CrNb2Se6 [P-1], (010) surface; ML-r2SCAN+rVV10; work function: 5.32 eV